amorphous Si59Al24Ba17 oxynitride with 42% N / ML-r2SCAN+rVV10 (remark: a learned potential made the glass) / formation energy: -2.27 eV/atom
Si-Y-B-O glass (cation ratio Si:Y:B = 49:31:20) / ML-r2SCAN+rVV10 (remark: a learned potential made the glass) / formation energy: -3.17 eV/atom
Al/Y-doped P2O5 glass (12 cation % Al and 11 cation % Y) / ML-r2SCAN+rVV10 (remark: a learned potential made the glass) / formation energy: -2.60 eV/atom
glassy iron-tantalum-zinc-boron (67 at.% Fe, 10 at.% Ta, 4 at.% Zn and 19 at.% B) / ML-r²SCAN (remark: a learned potential made the glass) / formation energy: 0.04 eV/atom
In-Ga-Ge-O glass (cation ratio In:Ga:Ge = 73:20:7) / ML-r2SCAN+rVV10 (remark: a learned potential made the glass) / formation energy: -1.82 eV/atom
amorphous Si54K41Na5 oxide / ML-r2SCAN+rVV10 (remark: a learned potential made the glass) / formation energy: -2.75 eV/atom
amorphous Ge45Sb11Se44 / ML-r2SCAN+rVV10 (remark: a learned potential made the glass) / formation energy: -0.08 eV/atom
Si24.8La13Al4.2O23.2N34.8 glass / ML-r2SCAN+rVV10 (remark: a learned potential made the glass) / formation energy: -2.10 eV/atom
Ta-Ti-Y-O glass (cation ratio Ta:Ti:Y = 59:25:16) / ML-r2SCAN+rVV10 (remark: a learned potential made the glass) / formation energy: -3.23 eV/atom
arsenic-antimony-tellurium glass (18 at.% As, 22 at.% Sb and 60 at.% Te) / ML-r2SCAN+rVV10 (remark: a learned potential made the glass) / formation energy: 0.06 eV/atom
glassy calcium-titanium-tungsten (66 at.% Ca, 27 at.% Ti and 7 at.% W) / ML-r²SCAN (remark: a learned potential made the glass) / formation energy: 0.25 eV/atom
arsenic-selenium-sulfur glass (4 at.% As, 16 at.% Se and 80 at.% S) / ML-r2SCAN+rVV10 (remark: a learned potential made the glass) / formation energy: 0.08 eV/atom
amorphous Zr60Co36Mg4 oxide / ML-r2SCAN+rVV10 (remark: a learned potential made the glass) / formation energy: -3.10 eV/atom
amorphous La54Nb28Ta18 oxide / ML-r2SCAN+rVV10 (remark: a learned potential made the glass) / formation energy: -3.43 eV/atom
glassy iron-silicon-boron (69 at.% Fe, 11 at.% Si and 20 at.% B) / ML-r²SCAN (remark: a learned potential made the glass) / formation energy: -0.04 eV/atom
Te-Pb-O glass (cation ratio Te:Pb = 71:29) / ML-r2SCAN+rVV10 (remark: a learned potential made the glass) / formation energy: -1.15 eV/atom
indium-germanium-tellurium-selenium glass (7 at.% In, 17 at.% Ge, 18 at.% Te and 58 at.% Se) / ML-r2SCAN+rVV10 (remark: a learned potential made the glass) / formation energy: -0.16 eV/atom
B-Si-Ta-O glass (cation ratio B:Si:Ta = 50:30:20) / ML-r2SCAN+rVV10 (remark: a learned potential made the glass) / formation energy: -2.76 eV/atom
B-P-O glass (cation ratio B:P = 68:32) / ML-r2SCAN+rVV10 (remark: a learned potential made the glass) / formation energy: -2.42 eV/atom
amorphous Al44Si34Hf22 oxynitride with 73% N / ML-r2SCAN+rVV10 (remark: a learned potential made the glass) / formation energy: -1.82 eV/atom
amorphous Ga5Te90Se5 / ML-r2SCAN+rVV10 (remark: a learned potential made the glass) / formation energy: 0.07 eV/atom
Ta-Bi-Nb-O glass (cation ratio Ta:Bi:Nb = 54:26:20) / ML-r2SCAN+rVV10 (remark: a learned potential made the glass) / formation energy: -2.67 eV/atom
amorphous Si50B36Hf14 oxynitride with 38% N / ML-r2SCAN+rVV10 (remark: a learned potential made the glass) / formation energy: -2.16 eV/atom
Ga/Si-doped HfO2 glass (11 cation % Ga and 6 cation % Si) / ML-r2SCAN+rVV10 (remark: a learned potential made the glass) / formation energy: -3.52 eV/atom